Machine-learning estimates, not calculations

{"compound": "cubic cobalt disilicide (110) covered by tetragonal Nb5Te4(110)", "method": "estimated r²SCAN+rVV10", "separation work [J/m²]": 1.6}
{"compound": "fcc cobalt(111) covered by hcp lutetium(10-10)", "method": "estimated r²SCAN+rVV10", "separation work [J/m²]": 3.8}
{"compound": "I-42m Cu2ZnGeS4(001) on Fd-3m Si(110)", "method": "estimated r²SCAN+rVV10", "separation work [J/m²]": 0.9}
{"compound": "orthorhombic calcium zirconate (100) covered by double perovskite tricalcium tungstate (010)", "method": "estimated r²SCAN+rVV10", "separation work [J/m²]": 2.7}
{"compound": "fcc cobalt(111) covered by orthorhombic Ag3Sn(001)", "method": "estimated r²SCAN+rVV10", "separation work [J/m²]": 2.4}
{"compound": "orthorhombic tin monosulfide (100) covered by hexagonal YCu5(0001)", "method": "estimated r²SCAN+rVV10", "remark": "this method failed a lab check: work of separation", "separation work [J/m²]": 1.4}
{"compound": "hexagonal magnesium(0001) covered by orthorhombic cobalt monoboride (210)", "method": "estimated r²SCAN+rVV10", "separation work [J/m²]": 2.6}
{"compound": "orthorhombic strontium stannate (001) covered by hexagonal zinc oxide (11-20)", "method": "estimated r²SCAN+rVV10", "separation work [J/m²]": 1.4}
{"compound": "R32 Ni3S2(01-12) on Cmcm Zr3AlN(001)", "method": "estimated r²SCAN+rVV10", "separation work [J/m²]": 2.8}
{"compound": "rhombohedral alumina(01-12) covered by cubic zirconia(110)", "method": "estimated r²SCAN+rVV10", "separation work [J/m²]": 1.9}
{"compound": "cubic SiC2N4(110) covered by cubic SiGe(110)", "method": "estimated r²SCAN+rVV10", "separation work [J/m²]": 0.7}
{"compound": "Fm-3m NbC(100) on P6/mmm NbB2(0001)", "method": "estimated r²SCAN+rVV10", "separation work [J/m²]": 4.2}
{"compound": "pyroxene-type BiGaO3(001) covered by cubic niobium-tin(100)", "method": "estimated r²SCAN+rVV10", "remark": "this method failed a lab check: work of separation", "separation work [J/m²]": 2.2}
{"compound": "cubic ScPdSb(110) covered by orthorhombic FeAl6(100)", "method": "estimated r²SCAN+rVV10", "remark": "this method failed a lab check: work of separation", "separation work [J/m²]": 2.2}
{"compound": "In(101) on Mo2B(101) (CuAl2 structure)", "method": "estimated r²SCAN+rVV10", "remark": "this method has passed no lab check, and failed one on pairs that react", "ideal work of separation (W_sep) [J/m²]": 2.7}
{"compound": "Ca(111) on ZrSi(210) (FeB structure)", "method": "estimated r²SCAN+rVV10", "remark": "this method has passed no lab check, and failed one on pairs that react", "ideal work of separation (W_sep) [J/m²]": 1.8}
{"compound": "orthorhombic scandium monogermanide (001) covered by tetragonal titanium hydride (101)", "method": "estimated r²SCAN+rVV10", "separation work [J/m²]": 1.7}
{"compound": "cubic YPd3(111) covered by hexagonal ruthenium(0001)", "method": "estimated r²SCAN+rVV10", "separation work [J/m²]": 3.7}
{"compound": "cubic sodium chloride (100) covered by cubic YPd3(100)", "method": "estimated r²SCAN+rVV10", "remark": "this method failed a lab check: work of separation", "separation work [J/m²]": 1}
{"compound": "hcp osmium(10-11) covered by tetragonal Hf3Ge2(100)", "method": "estimated r²SCAN+rVV10", "separation work [J/m²]": 4.8}
{"compound": "Au(001) on Si2N2O(110) (sinoite structure)", "method": "estimated r²SCAN+rVV10", "remark": "this method failed its lab check", "ideal work of separation (W_sep) [J/m²]": 1.3}
{"compound": "bcc niobium(110) covered by cubic calcium(110)", "method": "estimated r²SCAN+rVV10", "separation work [J/m²]": 1.8}
{"compound": "barium(110)/Si-terminated trimolybdenum silicide (110) interface", "method": "estimated r²SCAN+rVV10", "remark": "this method has passed no lab check, and failed one on pairs that react", "ideal work of separation (W_sep) [J/m²]": 2.1}
{"compound": "fluorite-type mercuric fluoride (111) covered by monoclinic magnesium metagermanate (11-1)", "method": "estimated r²SCAN+rVV10", "separation work [J/m²]": 1.3}
{"compound": "tetragonal Cu2CdSiTe4(110) covered by fcc platinum(100)", "method": "estimated r²SCAN+rVV10", "remark": "this method failed a lab check: work of separation", "separation work [J/m²]": 2.4}
{"compound": "orthorhombic dimolybdenum carbide (101) covered by cubic TiRu(110)", "method": "estimated r²SCAN+rVV10", "separation work [J/m²]": 4.5}
{"compound": "hexagonal magnesium(0001) covered by AlB2-type yttrium disilicide (11-20)", "method": "estimated r²SCAN+rVV10", "separation work [J/m²]": 1.3}
{"compound": "P-62m Pd2Si(10-10) on F-43m BAs(110)", "method": "estimated r²SCAN+rVV10", "remark": "this method failed a lab check: work of separation", "separation work [J/m²]": 2}
{"compound": "tetragonal niobium arsenide (101) covered by cubic LaPb3(111)", "method": "estimated r²SCAN+rVV10", "separation work [J/m²]": 1.9}
{"compound": "cubic iridium(110) covered by fcc silver(111)", "method": "estimated r²SCAN+rVV10", "separation work [J/m²]": 3.2}
{"compound": "orthorhombic potassium triselenide (100) covered by WC-type zirconium monotelluride (10-11)", "method": "estimated r²SCAN+rVV10", "remark": "this method failed a lab check: work of separation", "separation work [J/m²]": 2.6}
{"compound": "Im-3m Ra(110) on Pnma Ni2Ge(001)", "method": "estimated r²SCAN+rVV10", "separation work [J/m²]": 2.2}